Machine-learning estimates, not calculations

Calculations on MgPd(110) deposited on Zr₅Ge₃(101̄0) with ML-estimated r2SCAN+rVV10 yield an ideal work of separation of 2.99 J/m2.